At the ML-r2SCAN+rVV10 shifted to the HSE06 gap level, trigonal magnesium fluoride (MgF₂) (P-3m1) shows a n(E ⊥ c) at 589 nm of 1.37.
At the ML-r2SCAN+rVV10 shifted to the HSE06 gap level, rhombohedral thallium niobate (TlNbO₃) (R-3) shows a n(E ⊥ c) at 589 nm of 2.33.
At the ML-r2SCAN shifted to the HSE06 gap level, trigonal potassium thallium platinum fluoride (KTlPtF₆) (P-31c) shows a n(E ⊥ c) at 589 nm of 1.69.
At the ML-r2SCAN+rVV10 shifted to the HSE06 gap level, rhombohedral rubidium sodium calcium bromide (Rb₃Na₃CaBr₈) (R-3m) shows a n(E ⊥ c) at 589 nm of 1.66.
According to ML-r2SCAN+rVV10 shifted to the HSE06 gap, hexagonal cesium potassium arsenide (Cs₂KAs) (P6₃/mmc) has a n(E ⊥ c) at 589 nm of 2.41.
At the ML-r2SCAN+rVV10 shifted to the HSE06 gap level, tetragonal phosphorus pentachloride shows a n(E ⊥ c) at 589 nm of 1.93.
At the ML-r2SCAN+rVV10 shifted to the HSE06 gap level, rhombohedral Be1 Cl6 Ge1 K2 (R3m) shows a n(E ⊥ c) at 589 nm of 1.85.
According to ML-r2SCAN shifted to the HSE06 gap, rhombohedral Mg2 S8 Si3 Ti1 (R-3m) has a n(E ⊥ c) at 589 nm of 2.72.
According to ML-r2SCAN+rVV10 shifted to the HSE06 gap, tetragonal Cl2 Cs2 F4 Ir1 (I4/mmm) has a n(E ⊥ c) at 589 nm of 1.68.
According to ML-r2SCAN shifted to the HSE06 gap, rhombohedral Cd1 Ge1 O6 Sm2 (R3) has a n(E ⊥ c) at 589 nm of 2.06.
At the ML-r2SCAN shifted to the HSE06 gap level, tetragonal strontium lanthanum neptunium nitride (SrLaNpN₄) (I4mm) shows a n(E ⊥ c) at 589 nm of 3.63.
According to ML-r2SCAN+rVV10 shifted to the HSE06 gap, tetragonal magnesium cadmium zinc selenide (MgCdZn₂Se₄) (I-42m) has a n(E ⊥ c) at 589 nm of 2.55.
According to ML-r2SCAN shifted to the HSE06 gap, trigonal barium tantalum protactinium oxide (BaTaPaO₆) (P-31c) has a n(E ⊥ c) at 589 nm of 1.97.
According to ML-r2SCAN+rVV10 shifted to the HSE06 gap, rhombohedral sodium strontium chloride (NaSrCl₃) (R-3) has a n(E ⊥ c) at 589 nm of 1.63.
At the ML-r2SCAN shifted to the HSE06 gap level, Ra3Y2WO9 (P-3m1) shows a n(E ⊥ c) at 589 nm of 2.10.
At the ML-r2SCAN+rVV10 shifted to the HSE06 gap level, SnSiSe3 (R-3) shows a n(E ⊥ c) at 589 nm of 3.86.